Estimated by a model fitted to DFT

Formula  Space group  System  Theory  Remark  Result
rutile titania  P4_2/mnm, tetragonal  diffusion of the Ta_Ti-Vac_Ti complex, charge state -3  ML-estimated DFT (r2SCAN)  -  migration barrier 2.41 eV
wurtzite beryllia  P6_3mc, hexagonal  As-on-O substitution next to a vanadium interstitial defect  surrogate hybrid DFT (HSE06)  -  pair binding energy (> 0 is attractive) for neutral pair from neutral constituents 5.26 eV
aluminium nitride  -  Te–Al complex (Te_N–Al_i)  ML-estimated hybrid DFT (HSE06)  shallow levels aren't counted  E(+/0) - E_VBM 4.48 eV
gallium(III) arsenide  -  interstitial C diffusion, charge state +2  surrogate DFT (r2SCAN)  -  migration barrier 1 eV
bixbyite indium sesquioxide  Ia-3, cubic  interstitial N diffusion, charge state -1  ML-predicted DFT (r2SCAN)  -  migration barrier 1.75 eV
cubic diamond (carbon)  -  B–vacancy complex (B_C–Vac_C)  ML-hybrid DFT (HSE06)  shallow levels aren't counted  E(+/0) - E_VBM 0.94 eV
4H-carborundum  P6_3mc, hexagonal  vacancy-mediated vanadium diffusion on the Si sublattice, charge state +2  ML-DFT (r2SCAN)  -  migration barrier 5.59 eV
fluorite-type cobalt disilicide  Fm-3m, cubic  diffusion of the Be_Co-Vac_Co complex  estimated DFT (r2SCAN)  -  migration barrier 2.55 eV
bulk 2H-tungsten(IV) selenide  P6_3/mmc, hexagonal  interstitial H diffusion, charge state -1  ML-hybrid DFT (HSE06)  -  migration barrier 1 eV
beta-Ga2O3  C2/m  interstitial Ga next to interstitial Na  ML-estimated hybrid DFT (HSE06)  -  pair binding energy (> 0 is attractive) for Fermi level at the host's own trapped hole's level -0.87 eV
wurtzite ZnO  P63mc  Ge on Zn's site next to La on Zn's site  estimated hybrid DFT (HSE06)  shallow levels aren't counted  E(3+/2+) - E_VBM 1.93 eV
cuprite dicopper oxide  -  Cl–Fe complex (Cl_O–Fe_i)  ML-estimated hybrid DFT (HSE06)  shallow levels aren't counted  E(+/0) - E_VBM 1.12 eV